formula  method  n-type barrier height [eV]
Cu3Au(111) on a CaSnO3(001) substrate  ML-r2SCAN+rVV10 with HSE06 band edges  0.95
Ir(001) on a Sc2Si2O7(110) substrate  ML-r2SCAN+rVV10 with HSE06 band edges  2.47
Bi(0001) on an YF3(001) substrate  ML-r2SCAN+rVV10 with HSE06 band edges  4.44
Al3Sc(111) on a rutile-type TiO2(110) substrate  ML-r2SCAN+rVV10 with HSE06 band edges  0.29
TiAl(101) on an α-cristobalite-type SiO2(101) substrate  ML-r2SCAN+rVV10 with HSE06 band edges  3.28
Ni(111) on a BeAl2O4(101) substrate  ML-r2SCAN+rVV10 with HSE06 band edges  4.72
CuPd(110) on a rutile-type SiO2(110) substrate  ML-r2SCAN+rVV10 with HSE06 band edges  3.72
Cu3Au(111) on KTaO3(110) (cubic perovskite structure)  ML-r2SCAN+rVV10 with HSE06 band edges  -0.29
CuAu(101) on a PbF2(111) substrate  ML-r2SCAN+rVV10 with HSE06 band edges  2.51
Pt(111) on a MgO(110) substrate  ML-r2SCAN+rVV10 with HSE06 band edges  3.63
Ir(001) on NaTaO3(010) (orthorhombic perovskite structure)  ML-r2SCAN+rVV10 with HSE06 band edges  0.88
CuPd(110) on a BaO-ended BaSnO3(001) substrate  ML-r2SCAN+rVV10 with HSE06 band edges  0.18
Sn(100) on a rutile-type GeO2(101) substrate  ML-r2SCAN+rVV10 with HSE06 band edges  0.61
Ru(0001) on an α-cristobalite-type SiO2(101) substrate  ML-r2SCAN+rVV10 with HSE06 band edges  3.66
Ta(110) on a BaWO4(101) substrate  ML-r2SCAN+rVV10 with HSE06 band edges  1.25
Cd(0001) on a BaSO4(001) substrate  ML-r2SCAN+rVV10 with HSE06 band edges  3.79
Co(0001) on KTaO3(110) (cubic perovskite structure)  ML-r2SCAN+rVV10 with HSE06 band edges  -0.26
Cu(001) on a Li2O(110) substrate  ML-r2SCAN+rVV10 with HSE06 band edges  3.50
CuAu(101) on a GaN(10−10) substrate  ML-r2SCAN+rVV10 with HSE06 band edges  1.58
In(101) on a LiGaO2(010) substrate  ML-r2SCAN+rVV10 with HSE06 band edges  1.40
CuAu(101) on LiTaO3(11−20) (lithium niobate structure)  ML-r2SCAN+rVV10 with HSE06 band edges  1.50
Ca(111) on PbWO4(001) (scheelite structure)  ML-r2SCAN+rVV10 with HSE06 band edges  0.78
CuZn(110) on a LiAlO2(100) substrate  ML-r2SCAN+rVV10 with HSE06 band edges  2.64
CuZn(110) on a MgTiO3(0001) substrate  ML-r2SCAN+rVV10 with HSE06 band edges  1.99
TiAl(101) on LiTaO3(10−10) (lithium niobate structure)  ML-r2SCAN+rVV10 with HSE06 band edges  0.77
Au(111) on a SrO(110) substrate  ML-r2SCAN+rVV10 with HSE06 band edges  2.49
CuAu(101) on a Sc2Si2O7(111) substrate  ML-r2SCAN+rVV10 with HSE06 band edges  2.48
Zn(0001) on an YF3(010) substrate  ML-r2SCAN+rVV10 with HSE06 band edges  3.57
Ti(0001) on a BaO-ended BaZrO3(001) substrate  ML-r2SCAN+rVV10 with HSE06 band edges  0.43
In(101) on a LiCl(001) substrate  ML-r2SCAN+rVV10 with HSE06 band edges  3.65
Ba(110) on a Pb-ended PbTiO3(100) substrate  ML-r2SCAN+rVV10 with HSE06 band edges  0.44
Zn(0001) on In2O3(0001) (corundum structure)  ML-r2SCAN+rVV10 with HSE06 band edges  -0.38